CrAl2O6 (Ibam)
functional: ML-r²SCAN
me*: 9.1 m₀

MgTa9In6Mo6Cl41 (C2/m)
functional: ML-r2SCAN+rVV10
me*: 12.3 m₀

FePtCl6 (C2/c)
functional: ML-r2SCAN+U+rVV10
me*: 5.4 m₀

Na2PdF6 (P42/mnm)
functional: ML-r²SCAN
me*: 5.4 m₀

K2Zn2Si2SbP5 (P-4)
functional: ML-r²SCAN
me*: 0.40 m₀

Sn2ZnO2I2 (C2/m)
functional: ML-r2SCAN+rVV10
me*: 0.45 m₀

Cs2AgSbCl6 (P-1)
functional: ML-r2SCAN+rVV10
me*: 0.46 m₀

Tl2MnGeF6 (R-3)
functional: ML-r2SCAN+U
me*: 0.63 m₀